Surrogate-model predictions

At the ML-predicted r2SCAN+rVV10 level, I-42m Zr3GeO8(001) on Pm-3m CsPbCl3(100) shows a work per unit area to separate the interface into two free surfaces of 0.37 J/m2.